Rough figures, taken from calculations and perturbed at random

crystal; space group; case; theory; result
α-Al2O3; R-3c; La on Al's site next to a vacancy of O; approximate HSE; pairing energy for La_Al[0] + v_O[0] ⇌ (La_Al–v_O)[0] (positive means attraction) 1.45 eV
monoclinic HfO2; P21/c; Sc on Hf's site next to Sc on Hf's site; approximate HSE; pairing energy for Fermi energy at the conduction band edge (positive means attraction) -0.36 eV
4H-SiC; P63mc, hexagonal; Al_Si–Al_Si complex; approximate HSE; pairing energy for neutral defects (positive means attraction) 0.34 eV